Approximate values from a learned model for materials that may not exist (not simulated directly):

Crystal & Space group & Method & Result \\
\hline
C8H4N2O2 & P21/c & ML-r²SCAN+rVV10 & effective hole mass 4.5 m0 \\
NdScTa2FeO9 & Cm & ML-r²SCAN+U & effective hole mass 25.8 m0 \\
Tl3Sc3TiO8 & R-3m & ML-DFT (r2SCAN) & effective hole mass 0.57 m0 \\
Sr(NH3)2Cl2 & P-1 & ML-r²SCAN+rVV10 & effective hole mass 3.5 m0 \\
K3V5O14 & P31m & ML-DFT (r2SCAN) & effective hole mass 4.5 m0 \\
MgHfF6 & R-3 & ML-DFT (r2SCAN) & effective hole mass 9.2 m0 \\
Mo14H28Mg2O6 & P-1 & ML-r²SCAN+rVV10 & effective hole mass 7.4 m0 \\
C12H13NO3 & P2_1 & ML-r²SCAN+rVV10 & effective hole mass 9.5 m0 \\
Sr2CuF6 & Cmce & ML-DFT (r2SCAN) & effective hole mass 21.9 m0 \\
ordered AlTe0.5S2.5 & P1 & ML-r²SCAN+rVV10, without spin-orbit coupling, averaged at 300 K, over all directions & average hole effective mass 2.19 m0 \\
Li2ZnBr4 & P21/m & ML-r²SCAN+rVV10 & effective hole mass 1.57 m0 \\
Zn8B12O25 & Amm2 & ML-r²SCAN+rVV10 & effective hole mass 3.8 m0 \\